# Output of a DFT surrogate for materials that may not exist (not simulated directly)

With ML-r2SCAN meta-GGA, we obtain for AsSi<sub>3</sub>W<sub>12</sub> (Pmmm) a net magnetization of 0.000 μB/atom.